Estimates, from a fitted model

compound | ML-estimated fundamental band gap [eV]
NaTi₄S₈ [F4̄3m, No. 216] = 0.53
Zn₀.₂₁Cd₀.₇₉Se = 1.8
Fe₀.₁₇HfO₀.₁₂Se₁.₈₈ = 0.62
GaP(TeO₄)₂ = 4.4
Re(BrO₃)₄ = 3.0
LuInAgRhO5 = 2.1
Rb₂Sr₃Te₄ = 3.1
SrAg2SiSe4 = 1.6
Rb3Nb2AgS12 = 1.9
RbYTe3O8 = 3.5
NaGaP₂S₆ = 3.0
Al0.01Si0.99Se2 = 1.8
ZrScAgO₄ = 3.7
Ba₃In₂P₄S₁₆ = 3.1
Sn₀.₉₂Pd₀.₀₈Cl₂ = 3.1
Cd₆BIO₇ = 2.4
rubidium zirconate (Rb₂ZrO₃) = 5.0
Ho0.08Ca1.92SrTeO6 = 4.2
TlSbTe3Si2S4 = 1.5
CH₆NGeI₃ = 1.6
Zr₀.₉₇₈₅Tb₀.₀₅₁₅Se₂ = 1.1
Cs₂ScNaBr₆ [Fm3̄m, No. 225] = 4.3
In₀.₉₅Sb₀.₀₅GaCuS₃.₅ = 2.0
Ba12H15SSe2 [P-1] = 2.9